Surrogate-model predictions

Ta5N6 (10-10) (P6_3/mcm) deposited on Pd7Se2 (10-1) (P2_1/c) by ML-r²SCAN+rVV10 -> work of separation 3.36 J/m²
PdSb2 (111) (Pa-3) deposited on KPrTe2 (0001) (R-3m) by ML-r²SCAN+rVV10 (remark: this method failed a lab check: work of separation) -> work of separation 0.54 J/m²
MgTe (10-10) (P6_3mc) deposited on ZrSe2 (0001) (P-3m1) by ML-r²SCAN+rVV10 -> work of separation 0.25 J/m²
P6/mmm YbSi2(11-20) on Pm-3m FeNi3(110) by ML-r²SCAN+rVV10 -> work of separation 3.99 J/m²
P42/mnm IrO2(110) on P4/mbm KAlF4(001) by ML-r²SCAN+rVV10 (remark: this method failed a lab check: work of separation) -> work of separation 0.21 J/m²
Mo (111) (Im-3m) deposited on HfTe2 (0001) (P-3m1) by ML-r²SCAN+rVV10 -> work of separation 1.52 J/m²
R-3m RbLuSe2(0001) on Fd-3m C(110) by ML-r²SCAN+rVV10 -> work of separation 0.54 J/m²
ScRh3 (111) (Pm-3m) deposited on B6O (0001) (R-3m) by ML-r²SCAN+rVV10 (remark: this method failed a lab check: work of separation) -> work of separation 4.53 J/m²
TaSi2 (10-10) (P6_422) deposited on Ho2O2Se (0001) (P-3m1) by ML-r²SCAN+rVV10 (remark: this method failed a lab check: work of separation) -> work of separation 1.71 J/m²
CaF2 (111) (Fm-3m) deposited on SnTe (100) (Fm-3m) by ML-r²SCAN+rVV10 -> work of separation 0.25 J/m²
Pm-3m TmTl(111) on P213 CoSi(111) by ML-r²SCAN+rVV10 -> work of separation 3.07 J/m²
Pm-3m LiTl(111) on Pm-3m CsAu(110) by ML-r²SCAN+rVV10 (remark: this method failed a lab check: work of separation) -> work of separation 0.71 J/m²
Pb (100) (Fm-3m) deposited on NdPt2 (110) (Fd-3m) by ML-r²SCAN+rVV10 -> work of separation 1.98 J/m²
Cr (110)/KBr (110) stack by ML-r²SCAN+rVV10 (remark: this method failed a lab check: a work of adhesion's change between two substrates) -> work of separation 0.51 J/m²
WP2 (010) (Cmc2_1) deposited on Cu3PSe4 (010) (Pmn2_1) by ML-r²SCAN+rVV10 (remark: this method failed a lab check: work of separation) -> work of separation 0.58 J/m²
As (0001) (R-3m) deposited on Hf5Ge3 (0001) (P6_3/mcm) by ML-r²SCAN+rVV10 -> work of separation 2.6 J/m²
Pnma Cr3C2(101) on Fdd2 PdF4(110) by ML-r²SCAN+rVV10 (remark: this method failed a lab check: work of separation) -> work of separation 4.05 J/m²
Nb3Au (110) (Pm-3n) deposited on DyH2 (110) (Fm-3m) by ML-r²SCAN+rVV10 -> work of separation 2.55 J/m²
P-6m2 TaN(10-10) on Fd-3m ZnAl2O4(100) by ML-r²SCAN+rVV10 (remark: this method failed a lab check: work of separation) -> work of separation 1.65 J/m²
Cr (100) (Im-3m) deposited on PtCoO2 (0001) (R-3m) by ML-r²SCAN+rVV10 -> work of separation 5.8 J/m²
Ni3N (0001) (P6_322) deposited on AlGaAs2 (001) (P-4m2) [zincblende (100)] by ML-r²SCAN+rVV10 (remark: this method failed a lab check: work of separation) -> work of separation 2.37 J/m²
Pm-3m CoAl(100) on Fm-3m LiCl(100) by ML-r²SCAN+rVV10 (remark: this method failed a lab check: work of separation) -> work of separation 1.12 J/m²
NdB6 (111) (Pm-3m) deposited on Au (111) (Fm-3m) by ML-r²SCAN+rVV10 -> work of separation 1.92 J/m²
Pb (100) (Fm-3m) deposited on AgCuS (010) (Cmcm) by ML-r²SCAN+rVV10 (remark: this method failed a lab check: work of separation) -> work of separation 0.6 J/m²
Ag (001)/YAlO3 (001) stack by ML-r²SCAN+rVV10 (remark: this method failed a lab check: a work of adhesion's change between two substrates) -> work of separation 0.92 J/m²
YPt2 (110) (Fd-3m) deposited on VNi3 (001) (I4/mmm) by ML-r²SCAN+rVV10 -> work of separation 4.07 J/m²
MgB2 (10-11) (P6/mmm) deposited on Au (110) (Fm-3m) by ML-r²SCAN+rVV10 -> work of separation 2.35 J/m²
Ca (110) (Fm-3m) deposited on AlB2 (0001) (P6/mmm) by ML-r²SCAN+rVV10 -> work of separation 2.56 J/m²
P-3m1 MgO2H2(0001) on Fm-3m RbI(100) by ML-r²SCAN+rVV10 -> work of separation 0.26 J/m²
Ca3Ti2O7 (110) (Cmc2_1) deposited on GdNbO4 (010) (C2/c) by ML-r²SCAN+rVV10 -> work of separation 1.16 J/m²
Ba (110)/Ta-terminated Ta2B (001) stack by ML-r²SCAN+rVV10 (remark: this method has passed no lab check, and failed one on pairs that react) -> work of separation 1.91 J/m²
Ce (001)/C54-type TiSi2 (111) stack by ML-r²SCAN+rVV10 (remark: this method has passed no lab check, and failed one on pairs that react) -> work of separation 2.66 J/m²